Neural-network predictions for materials that may not exist.

* ScAg contact to SiGe (001): ML-r2SCAN energy per unit interface area -0.6 J/m^2
* RuSr/a-ZrO₂ interface, interfacial oxygen 7 nm⁻²: ML-r2SCAN (remark: a learned potential made the glass) rigid work of separation 2.9 J/m^2
* CaPt2Cd4 (P42/mnm): ML-r2SCAN rigidity modulus 23 GPa
* Ca3YZn6PO13 (Aem2): ML-HSE06 estimated band gap 4.0 eV
* Ge3WN6 (R-3m), C on N's site: ML-r²SCAN with HSE06 band edges (remark: further charges may be stable) trap level Et − Ev (−1/0) 0.9 eV
* 42.9Al₂O₃–37.1HfO₂–20SiO₂ glass (mol%): ML-r²SCAN+rVV10 (remark: a learned potential made the glass) gravimetric density 5.0 g/cm³
* AgGa3As2Te2 (P-4m2), (114) surface, from the bulk band edges: ML-HSE06 E_vac − E_VBM 5.0 eV
* CrAlCuO₆ (No. 102): ML-r²SCAN+U heat of formation -1.7 eV per atom
* Ba₂ZnB₂S₆ (No. 12), boron diffusion via vacancies, ion charge: 1, path: the easiest: ML-r²SCAN on a learned potential's paths diffusion barrier 1.0 eV
* Ca21Bi8Br18 (Fm-3m), (100) surface: ML-r2SCAN E_vac − E_VBM 4.2 eV
* La₄Pt₃Ag (No. 25), neutral point defect Va_Ag, under silver-rich conditions: ML-r2SCAN energy of formation 0.8 eV
* Sc2B2Ga3 (C2/m), (010) surface: ML-r2SCAN E_vac − EF 4.1 eV
* Hf3B2 (P4/mbm), Hf migration by the vacancy mechanism, path: the easiest: ML-r²SCAN on a learned potential's paths diffusion barrier 2.2 eV
* AgGeTe2 (P4/mmm): ML-r²SCAN, from the Fermi surface ⟨ωp⟩ 5.7 eV
* (010)-oriented CaLaNiGaO₆ surface (No. 7): ML-r2SCAN E_vac − E_VBM 6.3 eV
* SrₓPb₁₋ₓTiO₃ (x = 0.5)/NaNbO₃, (001) orientation, at the in-plane lattice constant of Sr₀.₅Pb₀.₅TiO₃: an ML model of a dielectric-dependent hybrid+SOC (remark: this method failed a lab check) conduction band offset of the second layer with respect to the first layer -0.3 eV
* (110)-oriented Cs₁₀ZnSc₈GeS₂₀ surface (No. 3): ML-r2SCAN specific surface energy 0.3 J/m^2
* AlAs0.625Sb0.375/In0.4375Ga0.5625As on In0.25Ga0.75As(001): ML-HSE06+SOC (remark: this method failed a lab check) conduction band offset of the second layer with respect to the first layer -0.6 eV
* MnAl₄Re₂B₃ (No. 123): ML-r2SCAN Drude plasma frequency 3.2 eV
* orthorhombic Mo₂C (101) on top of tetragonal AgGaS₂ (101): ML-r²SCAN+rVV10 with HSE06 band edges (remark: this method failed a lab check) n-type barrier height 0.9 eV
* Sr2GeO4 (Cmce), Sr migration by the vacancy mechanism, charge: 2, path: the easiest: ML-r²SCAN on a learned potential's paths diffusion barrier 1.5 eV
* rhombohedral Sb₂TeSe₂ (0001)/tetragonal Zr₃GeO₈ (001): ML-r²SCAN+rVV10 with HSE06 band edges valence band offset of the film with respect to the substrate 3.6 eV
* Fr₂Al₂Se₃SO₁₆ (No. 156): ML-HSE06 ε_inf 2.6
* AlₓGa₁₋ₓSb (x = 0.5)/InₓAl₁₋ₓAs (x = 0.1875), (110) orientation, at the in-plane lattice constant of AlSb: ML-HSE06+SOC (remark: this method failed a lab check) valence band offset of the first layer with respect to the second layer 0.5 eV
* In (No. 139), dilute Sc solute: ML-r2SCAN enthalpy of solution from the pure element -0.9 eV
* Fe₄Pd₂Pt₃ (No. 12): ML-r2SCAN rigidity modulus 67 GPa
* (12-1)-oriented Al₃RhO₆ surface (No. 14): ML-r2SCAN specific surface energy 1.7 J/m^2
* Si/GaSb₁₋ₓNₓ (x = 0.5), (001) orientation, at the in-plane lattice constant of GaAs₀.₁₂₅P₀.₈₇₅: ML-HSE06+SOC (remark: this method failed a lab check) conduction band offset of the second layer with respect to the first layer 0.2 eV
* Ca₁₂HgO₁₃ (No. 87): ML-r2SCAN hole mass 2.1 m_e
* FeCo₁₄Ga (No. 1): ML-r2SCAN Drude plasma frequency 5.2 eV
* 2L-NbReTe₄: ML-r²SCAN+rVV10 (remark: this method failed a lab check) work of adhesion 0.35 J/m^2
* Ca₃La₂Y₄Te₁₂ (No. 122), point defect Va_La: ML-HSE06 (remark: further charges may be stable) trap level Et − Ev (−1/0) 0.2 eV